Estimated by a model fitted to DFT

With surrogate HSE06, we obtain for Mg substituting for Hf adjacent to Br substituting for O in polar orthorhombic HfO2 [Pca21] (remark: shallow levels aren't counted) a distance of the +3/+1 level below the conduction band of 5.24 eV.